## Ga<sub>4</sub>GeS<sub>4</sub> (Pa-3, cubic)
ML-DFT-HSE06 results
high-frequency relative permittivity: 6.9

## Y3Si5 on 4H-SiC(0001)
ML-DFT-r2SCAN results
interfacial energy σ: 1.6 J m-2

## MgGd<sub>2</sub>O<sub>4</sub> (P2<sub>1</sub>/m, monoclinic), point defect Al<sub>Gd</sub>
ML-DFT-HSE06 results
remark: further charges may be stable
transition level ε(0/-) measured from the VBM: 4.7 eV

## Ag<sub>3</sub>Lu (Pmmn, orthorhombic)
ML-DFT-r2SCAN results
formation energy: -0.2 eV/atom

## Mg (Fm-3m), dilute Zn solute
ML-DFT-r2SCAN results
E<sub>sol</sub> relative to the pure solute element: 0.0 eV

## IrLa<sub>3</sub>Ge<sub>3</sub>(001) (C2/m, monoclinic)
ML-DFT-r2SCAN results
surface energy σ: 0.7 J m-2

## bilayer AgAlP2Se6
ML-r2SCAN+rVV10 results
remark: this method failed a lab check
W<sub>sep</sub>: 0.26 J m-2

## CoGa3 on InGaAs2(110)
ML-DFT-r2SCAN results
interfacial energy σ: 0.8 J m-2

## Mg<sub>2</sub>MnSc(111) (P4/mmm, tetragonal)
ML-DFT-r2SCAN results
electron work function: 3.8 eV

## a-Zr<sub>0.88</sub>Ti<sub>0.07</sub>Hf<sub>0.05</sub>O<sub>2</sub>
ML-r2SCAN+rVV10 results
remark: a learned potential made the glass
gravimetric density: 5.6 g/cm^3

## a-SiO<sub>2</sub>-CaO (41 mol% CaO, balance SiO<sub>2</sub>)
ML-r2SCAN with HSE06's shift results
remark: a learned potential made the glass; this method failed a lab check
estimated Tauc bandgap E<sub>g</sub>: 6.4 eV

## Zn<sub>33</sub>Al<sub>7</sub>Zr<sub>3</sub>Na<sub>4</sub> (Imma, orthorhombic)
ML-DFT-r2SCAN results
rigidity modulus: 49 GPa